Machine-learning estimates, not calculations

Within ML-predicted r2SCAN+rVV10, a LaGa2(10-11) (P6/mmm)/TiTe2(0001) (P-3m1) stack is found to have an ideal work of separation (W_sep) of 0.88 J/m².